Machine-learning estimates.

When the SiO2 (001) [P41212]/Cu (110) [Fm-3m] interface, coincidence cell 4 is calculated with ML-r2SCAN+rVV10 (remark: this method failed a lab check), the work of separation is 1.89 J/m2.